{"formula": "YGaCo2B2Rh", "sg": "P1", "xc": "ML-r2SCAN meta-GGA", "shear modulus [GPa]": 95}
{"formula": "hexagonal Ti3In(0001) surface", "sg": "P6_3/mmc, no. 194", "xc": "ML-r²SCAN+rVV10", "surface energy [J/m2]": 2.00}
{"formula": "TiAgSn2PtRh4", "sg": "P21/m", "case": "(100) surface", "xc": "ML-r2SCAN meta-GGA", "surface energy [J/m2]": 1.29}
{"formula": "tetragonal La2NbO5", "sg": "P4/m, no. 83", "xc": "ML-GGA-PBEsol", "predicted band gap [eV]": 0.52}
{"formula": "Nb3In in contact with diamond(111)", "xc": "ML-r²SCAN with HSE06 band edges", "remark": "this method failed a lab check", "electron barrier [eV]": 4.05}
{"formula": "tetragonal Co8Ir7SnF48", "sg": "I4/mmm, no. 139", "xc": "ML-r²SCAN+U", "formation energy [eV/atom]": -2.00}
{"formula": "trigonal B4Sb3S4", "sg": "P312, no. 149", "xc": "ML-G0W0 with spin-orbit coupling", "predicted band gap [eV]": 1.36}
{"formula": "glassy Si0.65Ge0.22B0.13Ox", "xc": "ML-r2SCAN meta-GGA", "remark": "a learned potential made the glass", "static dielectric constant": 4.09}
{"formula": "Sb2AlO6", "sg": "P2/m", "case": "(001) surface", "xc": "ML-r2SCAN meta-GGA", "work function [eV]": 5.42}
{"formula": "Sm6Dy9Hf6Zr4N15O20", "sg": "C2/m", "xc": "ML-r2SCAN meta-GGA", "hole mass [m_e]": 1.06}
{"formula": "cubic cobalt triarsenide", "sg": "Im-3, no. 204", "case": "point defect Sb_As, growth conditions most conducive to defect formation", "xc": "ML-r²SCAN with HSE06 band edges", "remark": "further charges may be stable", "formation energy with Fermi level in mid gap [eV]": 0.14}
{"formula": "monoclinic Sn3P2S2", "sg": "C2/m, no. 12", "xc": "ML-r²SCAN+rVV10", "bulk modulus [GPa]": 37.6}
{"formula": "trigonal Ca3P6O6N8", "sg": "P-3, no. 147", "case": "point defect Si_N", "xc": "ML-r²SCAN with HSE06 band edges", "remark": "further charges may be stable", "transition level above valence band (+1/0) [eV]": 2.59}
{"formula": "melt-quenched amorphous W–Hf–Ni (46 at.% W, 37 at.% Hf and 17 at.% Ni)", "xc": "ML-r2SCAN meta-GGA", "remark": "a learned potential made the glass", "density [g/cm³]": 15.49}
{"formula": "bilayer TaSeTe", "xc": "ML-r²SCAN+rVV10", "remark": "this method failed a lab check", "work of separation [J/m²]": 0.377}
{"formula": "orthorhombic Ca4SbTe2I", "sg": "Cmm2, no. 35", "xc": "ML-r²SCAN+rVV10", "bulk modulus [GPa]": 33.0}
{"formula": "Co2RaSnO6", "sg": "R3", "xc": "ML-r²SCAN+U", "bulk modulus [GPa]": 131}
{"formula": "PrCd(110)/Ta3Al2C(110)", "xc": "ML-r²SCAN+rVV10", "remark": "this method failed a lab check", "work of separation [J/m²]": 2.69}
{"formula": "rhombohedral Cs4C2N(10-14) surface", "sg": "R-3m, no. 166", "xc": "ML-r2SCAN meta-GGA", "work function [eV]": 1.79}
{"formula": "β-Al1.25Ga0.75O3/β-Al1.5Ga0.5O3 heterojunction on a (010) β-Ga2O3 substrate", "xc": "an ML model of a dielectric-dependent hybrid + SOC", "remark": "this method failed a lab check", "electron barrier from the first layer into the second [eV]": 0.18}
{"formula": "CeZnF6", "sg": "P-31m", "xc": "ML-HSE06 hybrid DFT", "predicted band gap [eV]": 4.19}
{"formula": "CaAu5 in contact with 6H-SiC(000-1)", "xc": "ML-r²SCAN with HSE06 band edges", "remark": "this method failed a lab check", "electron barrier [eV]": 0.94}
{"formula": "tetragonal Cd2SiS4", "sg": "I-4, no. 82", "xc": "ML-r²SCAN and r²SCAN+rVV10", "static dielectric constant": 8.9}
{"formula": "orthorhombic Pr6Nd3Te4As3Se2", "sg": "Cmcm, no. 63", "xc": "ML-r²SCAN+rVV10", "shear modulus [GPa]": 36.3}
{"formula": "Im-3m Nb(110) on Pnma LaGaO3(100)", "xc": "ML-r²SCAN+rVV10 with HSE06 band edges", "remark": "this method failed a lab check", "electron barrier [eV]": 1.33}
{"formula": "Al0.75Ga0.25As/MgS0.75Te0.25 heterojunction on a (001) InP substrate", "xc": "ML-HSE06 + SOC", "remark": "this method failed a lab check", "electron barrier from the first layer into the second [eV]": 0.26}
{"formula": "rhombohedral ZnAlSbTe", "sg": "R3m, no. 160", "case": "point defect Mg_Zn, growth conditions most conducive to defect formation", "xc": "ML-r²SCAN+rVV10 with HSE06 band edges", "remark": "further charges may be stable", "formation energy with Fermi level in mid gap [eV]": 0.33}
{"formula": "triclinic Cu8FeGa3O9N3(010) surface", "sg": "P1, no. 1", "xc": "ML-r2SCAN meta-GGA", "adsorption energy of H by r2SCAN [eV]": -0.87}
{"formula": "monoclinic Gd3Sc3V6Sn4O31", "sg": "C2/c, no. 15", "xc": "ML-r2SCAN meta-GGA", "mean electron effective mass [m_e]": 9.1}
{"formula": "Rb4Re2O9", "sg": "P4/n", "xc": "ML-r²SCAN0", "electronic permittivity": 2.50}
{"formula": "orthorhombic Rb3Cr4P3H12Se2O18", "sg": "Cmcm, no. 63", "xc": "ML-r2SCAN meta-GGA", "hole mass [m_e]": 19.4}
{"formula": "Ta(110) on Li-ended LiAlO2(101) (γ-LiAlO2 structure)", "xc": "ML-r²SCAN+rVV10 with HSE06 band edges", "electron barrier [eV]": 1.64}